# Properties predicted by machine learning for possibly hypothetical materials (not simulated directly)

We ran ML-DFT (r2SCAN) on trigonal CaSc6Zn3O13 (P3, No. 143) and found that its mean lattice thermal conductivity with one isotope of each element at 300 K by the Boltzmann equation in r2SCAN is 4 W/(m K).
When monoclinic K2Te5 (C2/m, No. 12) (T = 300 K) is calculated with ML-r2SCAN+rVV10, the isotopically pure lattice thermal conductivity is 0.8 W/(m K).
When hexagonal Nd3CoAlS7 (P6_3, No. 173) (T = 300 K) is calculated with ML-DFT (r2SCAN), the isotopically pure lattice thermal conductivity is 1.4 W/(m K).
We ran ML-DFT (r2SCAN) on orthorhombic Sr5Sn2As6 (Pbam, No. 55) (T = 300 K) and found that its isotopically pure lattice thermal conductivity is 1.8 W/(m K).
When hexagonal MgBeC (P6_3/mmc, No. 194) (T = 300 K) is calculated with ML-DFT (r2SCAN), the isotopically pure lattice thermal conductivity is 37 W/(m K).
When rhombohedral K7SmSc7AsO18 (R-3m, No. 166) (T = 300 K) is calculated with ML-DFT (r2SCAN), the isotopically pure lattice thermal conductivity is 5 W/(m K).
We ran ML-r2SCAN+U on trigonal NaCeNiF6 (P-31c, No. 163) (T = 300 K) and found that its isotopically pure lattice thermal conductivity is 2.1 W/(m K).
When cubic Ba2OsH6 (Fm-3m, No. 225) is calculated with ML-r2SCAN+rVV10, the mean lattice thermal conductivity with one isotope of each element at 300 K by the Boltzmann equation in r2SCAN is 11 W/(m K).
We ran ML-DFT (r2SCAN) on Ba3CaMgCu2P4 (Cm) (temperature: 300) and found that its mean lattice thermal conductivity with one isotope of each element at 300 K by the Boltzmann equation in r2SCAN is 2.0 W/(m K).
When orthorhombic zinc tellurite (Pnma, No. 62) (temperature: 300) is calculated with ML-DFT (r2SCAN), the mean lattice thermal conductivity with one isotope of each element at 300 K by the Boltzmann equation in r2SCAN is 1.6 W/(m K).
When monoclinic IrSb2 (P2_1/c, No. 14) is calculated with ML-r2SCAN+rVV10, the mean lattice thermal conductivity with one isotope of each element at 300 K by the Boltzmann equation in r2SCAN is 20 W/(m K).
When MgSnF6 (R-3) (at 300 K) is calculated with ML-DFT (r2SCAN), the isotopically pure lattice thermal conductivity is 6 W/(m K).